Calculated results with some random noise added

corundum (alumina), C_Al-Ga_Al complex by approximate HSE06 -> binding energy (positive if they attract) (C_Al(+3) + Ga_Al(0) → C_Al–Ga_Al(+3)) 0.55 eV
4H-SiC (P63mc), B on Si's site next to F on C's site by approximate HSE06 -> binding energy (positive if they attract) (B_Si(-1) + F_C(+1) → B_Si–F_C(0)) 1.09 eV